Surrogate-model predictions for possibly hypothetical materials:

Formula, Space group, Functional, Electron m* (∥ c) [m₀]
BaNa7LaSn2TeSe9, P2_1/m, ML-r2SCAN+rVV10, 0.4
Na2TiO3, Cmce, ML-r2SCAN meta-GGA, 2.6
La3NdO6, Cmc2_1, ML-r2SCAN meta-GGA, 1.0
Ba7Sr5Mo4N16, P2_1, ML-r2SCAN meta-GGA, 1.7
KPuIn2Cl6, R-3, ML-r2SCAN+rVV10, 22
Ba7SrIn8Sb8, P3m1, ML-r2SCAN+rVV10, 0.9
NaZnBiS3, P2_1/m, ML-r2SCAN+rVV10, 1.6
NaCuZnTe2, P3m1, ML-r2SCAN meta-GGA, 0.4
Ba3Te2S, P-3m1, ML-r2SCAN+rVV10, 0.4
Pb2In3YS8, R-3m, ML-r2SCAN meta-GGA, 0.5
SrAu2F8, Pnnm, ML-r2SCAN meta-GGA, 4
Fr2LiH3, P6_3/mmc, ML-r2SCAN+rVV10, 0.5